- In0.6875Al0.0625Ga0.25As0.6875P0.3125/Ga0.3125Al0.6875P heterostructure (substrate: GaP(001)): ML-HSE06 with spin–orbit coupling (remark: this method failed a lab check) conduction-band edge of the second layer above that of the first layer 0.19 eV
- HgP2 (space group P4_32_12, no. 96), hydrogen in an interstitial position, in the growth regime where the defect forms most readily: ML-r2SCAN with HSE06 band edges (remark: further charges may be stable) formation energy (EF = Eg/2) 1.45 eV
- (102) ZnHgMg2S4 surface (space group I-42m, no. 121), from the bulk band edges: ML-hybrid DFT (HSE06) ionization energy 6.86 eV
- Ba2CoO3 (space group P21): ML-DFT (r2SCAN) estimated band-gap energy 1.30 eV